Properties predicted by machine learning (not calculations).

Calculations on melt-quenched amorphous Sr$_{0.75}$Y$_{0.25}$O$_{0.711}$N$_{0.276}$ with ML-DFT-r2SCAN (remark: a learned potential made the glass) yield a total dielectric constant (electronic + ionic) of 16.5.
Calculations on P-1 In4Sn3O12(001) on P42/mnm SnO2(100) with ML-r²SCAN+rVV10 (remark: this method failed a lab check) yield an interface separation energy of 1.63 J m⁻².
Calculations on CaPbTe$_2$ [I4, #79] with ML-DFT-r2SCAN yield a predicted energy gap of 1.84 eV.
With ML-DFT-r2SCAN, we obtain for ordered Cd$_{0.25}$Mg$_{0.75}$Te [P$\bar{4}$3m, #215] (at 300 K) an isotopically pure κ$_{ph}$ of 6.9 W m-1 K-1.
With ML-DFT-r2SCAN, we obtain for the PtGe$_5$(1 0 0) surface [Imma, #74] a surface formation energy of 0.88 J m⁻².
With ML-r²SCAN+rVV10, we obtain for melt-quenched amorphous Ge$_{0.79}$B$_{0.21}$O$_{1.197}$N$_{0.465}$ (remark: a learned potential made the glass) an energy of formation of -1.41 eV/atom.
Calculations on Ta$_3$Fe$_2$Pd$_4$ [P$\bar{3}$m1, #164] with ML-DFT-r2SCAN yield a shear modulus of elasticity of 56 GPa.
Calculations on CaNi$_5$Al [P6$_2$22, #180] with ML-DFT-r2SCAN yield a formation energy per atom of -0.21 eV/atom.
Calculations on ML α-In$_2$Se$_3$ (tetrahedral In down) contacted by Pb (111) with ML-r²SCAN+rVV10 yield an unrelaxed work of adhesion of 0.33 J m⁻².
Calculations on amorphous Fe62B29Ta9 with ML-DFT-r2SCAN (remark: a learned potential made the glass) yield a mass density (ρ) of 8.64 g/cc.
Calculations on the ZnV$_2$Si$_{21}$O$_{48}$(1 0 $\bar{3}$) surface [C2, #5] (from the bulk band edges) with ML-r²SCAN+rVV10 yield an E$_{vac}$ − E$_{VBM}$ of 7.97 eV.
Calculations on melt-quenched amorphous Bi$_{17}$Ge$_{33}$Te$_{50}$ with ML-r²SCAN+rVV10 (remark: a learned potential made the glass) yield a mass density (ρ) of 5.91 g/cc.
Calculations on CuC$_6$O$_4$P$_8$H$_4$ [Cc, #9] with ML-r²SCAN+rVV10 yield a hole effective mass m$_h$* of 6.2 m₀.
With ML-DFT-r2SCAN, we obtain for the Ta$_{20}$Mo$_7$Au$_3$(0 0 1) surface [Amm2, #38] a surface formation energy of 2.43 J m⁻².
Calculations on Rb4BaGd4Cd2O11 [P-1] with ML-DFT-r2SCAN (remark: without LO-TO splitting) yield a highest optical phonon frequency at Γ of 542 cm^-1.
With ML-r²SCAN+rVV10, we obtain for ML SnSe contacted by Co (0001) an unrelaxed work of adhesion of 2.30 J m⁻².
Calculations on the Gd$_3$Lu$_4$ScH$_8$O$_8$(0 1 $\bar{1}$) surface [P1, #1] (from the bulk band edges) with ML-DFT-HSE06 yield an E$_{vac}$ − E$_{VBM}$ of 5.99 eV.
Calculations on MgCu$_5$Ge$_7$ [Imm2, #44] with ML-DFT-r2SCAN yield a bare plasma frequency ω$_{pl}$ of 4.65 eV.
With ML-DFT-r2SCAN, we obtain for the (010) surface of C12H10BrNO [P-1] (from the bulk band edges) an E$_{vac}$ − E$_{VBM}$ of 5.41 eV.
Calculations on Tl$_4$SiSnO$_6$ [Pmn2$_1$, #31] with ML-r²SCAN+U yield a formation energy per atom of -1.63 eV/atom.
Calculations on the interface of BaSnO$_3$ with Ba$_{0.5}$Ca$_{0.5}$Zr$_{0.25}$Hf$_{0.75}$O$_3$, (001) orientation, at the in-plane lattice constant of SrTiO$_3$ with an ML model of a dielectric-dependent hybrid + SOC (remark: this method failed a lab check) yield a valence band offset E$_v$(first layer) − E$_v$(second layer) of -0.26 eV.
Calculations on Cu(001) on Ni2B(101) (CuAl2 structure) with ML-r²SCAN+rVV10 (remark: this method failed a lab check) yield a work of interfacial separation per unit area of 3.77 J m⁻².
With ML-r²SCAN+rVV10 with HSE06 band edges, we obtain for ML h-BN contacted by Ga (010) (remark: this method failed a lab check) a Schottky barrier to the conduction band of 3.26 eV.
Calculations on Na6Mo10O33 [P-1] with ML-DFT-r2SCAN yield a hole effective mass m$_h$* of 11.9 m₀.